(601)-oriented Rb2CaHgI2Br4 surface in C2/m by ML-r2SCAN+rVV10 → surface formation energy 0.21 J/m^2
NiFe4V2O12 in Pmmn by ML-r2SCAN+U → formation energy from the elements -1.87 eV/atom
Y6AsTe3S2 in C2/m by ML-r2SCAN+rVV10 → Drude plasma energy ħΩ_p 2.92 eV
K4PbO3 in P6_3mc by ML-HSE06 → predicted E_gap 3.34 eV
Bi in the Ag matrix (T = 600 K) by ML-r2SCAN → grain boundary segregation free energy -0.33 eV
AlGaN2(0001) covered by VH2 by ML-r2SCAN → interfacial energy 0.49 J/m^2
P6/mmm TiB2(10-12) on Pcca BiGaO3(010) by ML-r2SCAN+rVV10 with HSE06 band edges (remark: this method failed a lab check) → Φ_Bn 0.33 eV
Nd6InBiO12 in R-3, missing neodymium atom (v_Nd), optimal growth conditions for forming the defect by ML-r2SCAN with HSE06 band edges (remark: further charges may be stable) → formation energy ΔE_f with the Fermi level at the center of the bandgap 0.10 eV
(110)-oriented Ca2Pd2Ga surface in C2/c by ML-r2SCAN → surface formation energy 0.97 J/m^2
(010)-oriented ScGaGe surface in Cmcm by an ML model of the study of adsorption in HSE06 (starting from r2SCAN's structures) → H adsorption energy (HSE06) 0.13 eV
InGeSb in P4/nmm by ML-r2SCAN → bulk elastic modulus 48.7 GPa
Ca in Fm-3m, dilute limit of Ba doping by ML-r2SCAN → E_sol relative to the pure solute element 0.61 eV
RaSrMn2O6 in P63/mmc by ML-HSE06 → predicted E_gap 3.66 eV
amorphous SiO2/HfO2 with an oxide layer of 75% Pm and 25% Te by ML-r2SCAN (remark: a learned potential made the glass; this method failed a lab check; the HfO2 is largely crystalline) → threshold voltage shift ΔV_th -0.529 V
xenotime TbPO4, hydrogen substituting for oxygen (H_O) by ML-r2SCAN with HSE06 band edges (remark: further charges may be stable; 4f levels left out) → trap level E_t − E_v (-/0) 4.67 eV
Si13Se2 in P-4m2, (112) surface, from the bulk band edges by ML-HSE06 → valence band maximum below the vacuum level 5.20 eV